SmPd5Si [P4/mmm], (112) surface / ML-RPBE / DFT (RPBE) adsorption energy for N* 0.6 eV
rhombohedral La9TaTi4N8(10-11) surface [R-3m, no. 166] / an ML model of the study of adsorption in HSE06 (starting from r²SCAN's structures) / hydrogen adsorption energy calculated with the HSE06 hybrid functional -1.2 eV
hexagonal Ca2MnY3(10-10) surface [P6_3/mmc, no. 194] / an ML model of the study of adsorption in HSE06+D4 (starting from r²SCAN's structures) / ΔE_ads of N (HSE06-D4) -2.9 eV
rhombohedral Hf4BBr2(01-12) surface [R-3m, no. 166] / an ML model of the study of adsorption in HSE06 (starting from r²SCAN's structures) / HSE06 adsorption energy of NH3 -1.1 eV